At the ML-DFT-r2SCAN level, the (001) surface of Sc10Te9S6 (space group P-1) (from the bulk band edges) shows an E_vac − E_VBM of 5.36 eV.

According to ML-r2SCAN+rVV10, monoclinic Mg2CdZn2Se5 (space group C2) (temperature: 300) has a Tr(κL)/3 of the isotopically pure material at 300 K (BTE, r2SCAN functional) of 6.7 W/mK.

At the ML-r2SCAN on a learned potential's paths level, hafnium diffusion via vacancies in monoclinic Al2HfO5 (space group P2/m) (ion charge: 2, path: the easiest) shows a migration energy barrier of 2.77 eV.

According to ML-DFT-r2SCAN, tetragonal CaZrV2O8 (space group I-4m2) has an effective hole mass of 3.7 mₑ.

According to ML-HSE06 + spin-orbit coupling, the interface of In0.3125Ga0.6875As0.75Sb0.25 with In0.3125Al0.3125Ga0.375As on a (110) Ge substrate (remark: this method failed a lab check) has a ΔEc (In0.3125Al0.3125Ga0.375As relative to In0.3125Ga0.6875As0.75Sb0.25) of 0.22 eV.

According to ML-DFT-r2SCAN, Y2Pt3CuSi4 (space group P-4m2) has an estimated energy band gap of 0.00 eV.

According to ML-HSE06 + spin-orbit coupling, the interface of In0.4375Ga0.5625As0.875P0.125 with GaAs0.8125P0.1875 on a (001) GaAs substrate (remark: this method failed a lab check) has a ΔEc (GaAs0.8125P0.1875 relative to In0.4375Ga0.5625As0.875P0.125) of 0.37 eV.

At the ML-DFT-r2SCAN level, tetragonal YCu4Al8 (101) (space group I4/mmm) shows a specific surface energy of 1.25 J/m^2.